The material of interest, ClF3KSb, has an ML-estimated average atomic volume of 20 Å^3.

The material of interest, Rb3AgP2O6F2, has an ML-estimated average atomic volume of 16.5 Å^3.

The material of interest, CrCs4I5S, has an ML-estimated average atomic volume of 44 Å^3.

The material of interest, SrRhSb, has an ML-estimated average atomic volume of 23 Å^3.